titanium(III) oxide (0001)/AuZn(100)
functional: ML-r2SCAN+rVV10
remark: this method failed a lab check
ideal work of separation: 2.12 J/m²

Sc3InN(111)/silicon(111)
functional: ML-r2SCAN+rVV10
remark: this method failed a lab check
ideal work of separation: 3.20 J/m²

trigonal silica(01-11)/erbium antimonide (100)
functional: ML-r2SCAN+rVV10
remark: this method failed a lab check
ideal work of separation: 1.47 J/m²

sodium fluoride (100)/thorium(100)
functional: ML-r2SCAN+rVV10
remark: this method failed a lab check
ideal work of separation: 0.55 J/m²

Pnma PtGe(001) on Pnma SrV2O6(100)
functional: ML-r2SCAN+rVV10
remark: this method failed a lab check
ideal work of separation: 0.59 J/m²

barium hexafluorostannate (01-12)/indium arsenide (110)
functional: ML-r2SCAN+rVV10
remark: this method failed a lab check
ideal work of separation: 0.38 J/m²

I-42m Cu2ZnGeS4(103) on P63/mmc MoTe2(0001)
functional: ML-r2SCAN+rVV10
remark: this method failed a lab check
ideal work of separation: 0.32 J/m²

cadmium chloride (0001)/zinc bromide (0001) (R-3m)
functional: ML-r2SCAN+rVV10
remark: this method failed a lab check
ideal work of separation: 0.19 J/m²